According to ML-r2SCAN, intermetallic ScMnCo₄ (F4̄3m) has a −ε′/ε″ (633 nm) of 0.31.

According to ML-r2SCAN, TaAlTc2 (Fm-3m) has a −ε′/ε″ (633 nm) of 0.02.

At the ML-r2SCAN level, the molybdenum gallium silicide Mo₃GaSi₅ (P2) shows a −ε′/ε″ (633 nm) of 0.00.

At the ML-r2SCAN level, intermetallic La₂Au₃Pd₄Sc (P4̄m2) shows a −ε′/ε″ (633 nm) of 0.08.